Predictions of a model fitted to DFT:

Calculations on Mg$_{2}$HgO$_{3}$ [P3m1, No. 156] with ML-HSE06 with spin-orbit coupling where it matters, averaged at 300 K, over all directions yield a HSE06 mean hole effective mass m$_{h}$* of 1.85 m0.

With ML-r²SCAN+rVV10, we obtain for a pair of Ca_Mg and Mg_Ca antisite defects in MgCaTe$_{2}$ [I$\bar{4}$2d, No. 122] (charge: 0) a formation energy of a close antisite pair of 0.76 eV.

With ML-r²SCAN, we obtain for LaTiSn$_{3}$(10$\bar{1}$1) [P6$_{3}$/mmc, No. 194] a work function Φ of 3.87 eV.

With ML-r²SCAN, we obtain for BaRuZn$_{3}$ [Cmcm, No. 63] a ΔH$_{f}$ of -0.11 eV atom⁻¹.

With ML-r²SCAN, we obtain for CaFeSi$_{4}$SbO$_{13}$ [P2$_{1}$/c, No. 14] a predicted bandgap energy of 2.30 eV.

With ML-r²SCAN, we obtain for K$_{3}$Nb$_{4}$Sb$_{2}$P$_{3}$O$_{24}$ [P312, No. 149] an isotopically pure average lattice thermal conductivity at room temperature (r2SCAN, BTE) of 1.12 W/m-K.

Calculations on Sc$_{2}$SbBr$_{2}$(11$\bar{2}$0) [P$\bar{3}$m1, No. 164] with ML-BEEF-vdW, on RPBE's structures yield a ΔE_OH* (BEEF-vdW) of -1.85 eV.

Calculations on Mg on Y's site in YCuS2 [Pnma] with ML-HSE06 (remark: further charges may be stable) yield a (−1/0) level relative to the valence band maximum of 0.11 eV.

With an ML model of a dielectric-dependent hybrid+SOC, we obtain for a BiScO$_{3}$/Pb$_{0.5}$Sr$_{0.5}$ZrO$_{3}$ heterostructure, strained to SrZr$_{0.25}$Sn$_{0.75}$O$_{3}$ (001) (remark: this method failed a lab check) a valence band offset (BiScO$_{3}$ relative to Sr$_{0.5}$Pb$_{0.5}$ZrO$_{3}$) of -0.15 eV.

With ML-r²SCAN on a learned potential's paths, we obtain for Ni vacancy migration in Pr$_{2}$CuNi$_{8}$Pt [P4/mmm, No. 123] (path: the easiest) a diffusion energy barrier of 1.08 eV.

With ML-r²SCAN+rVV10, we obtain for Er2Tl3CdIn4 [Pmmm] a ΔH$_{f}$ of -0.28 eV atom⁻¹.

With ML-r²SCAN, we obtain for glassy ScO$_{x}$N$_{y}$ (N/(N+O) = 0.2) (remark: a learned potential made the glass) a predicted band gap including tail states of 2.96 eV.

With ML-r²SCAN+U, we obtain for Mn$_{7}$IrS$_{16}$ [Cmmm, No. 65] a bulk modulus of 54 GPa.

Calculations on TbSnGe [Cmcm, No. 63] with ML-r²SCAN yield a G of 45.7 GPa.

With ML-r²SCAN, we obtain for glassy Si$_{0.55}$Hf$_{0.39}$B$_{0.06}$O$_{1.97}$ (remark: a learned potential made the glass) a static dielectric constant ε$_{0}$ of 7.5.

With ML-r²SCAN+rVV10, we obtain for SnS$_{2}$ monolayer contacted by HfSiS a W$_{ad}$ (unrelaxed) of 0.24 J/m2.